Surrogate-model predictions

Formula & Method & Remark & Work of separation [J/m²] \\
\hline
Gd3GaO6(110) [Cmc21]/PbO(100) [Pbcm] interface & ML-estimated r²SCAN+rVV10 & - & 0.5 \\
P42/mnm GeO2(100) on P4/nmm NdOCl(001) & ML-estimated r²SCAN+rVV10 & - & 0.4 \\
Sc5Ge3(0001) [P63/mcm]/Zr5Al3C(0001) [P63/mcm] interface & ML-estimated r²SCAN+rVV10 & - & 3.8 \\
Ni3Sn4(001) [C2/m]/Mg3NF3(100) [Pm-3m] interface & ML-estimated r²SCAN+rVV10 & this method failed a lab check: work of separation & 1 \\
ZrSi2(010) [Cmcm]/TaB(111) [Cmcm] interface & ML-estimated r²SCAN+rVV10 & - & 4.2 \\
P63/mmc Os(0001) on Pm-3m TiRu(110) & ML-estimated r²SCAN+rVV10 & - & 5.5 \\
CuAl(001) [C2/m]/Cs(100) [Im-3m] interface & ML-estimated r²SCAN+rVV10 & - & 1.1 \\
TbMg(100) [Pm-3m]/CuMnAs(100) [P4/nmm] interface & ML-estimated r²SCAN+rVV10 & - & 2.6 \\
Pt(111)/Sn-ended Zr2SnC(0001) interface & ML-estimated r²SCAN+rVV10 & this method has passed no lab check, and failed one on pairs that react & 3.7 \\
I4/m Ti4O5(001) on Pnma BaCl2(100) & ML-estimated r²SCAN+rVV10 & this method failed a lab check: work of separation & 0.6 \\
C2/m TaSb2(20-1) on R-3m NaYS2(10-14) & ML-estimated r²SCAN+rVV10 & this method failed a lab check: work of separation & 0.4 \\
Sc5Si3(10-10) [P63/mcm]/InSb(110) [F-43m] interface & ML-estimated r²SCAN+rVV10 & this method failed a lab check: work of separation & 1.7 \\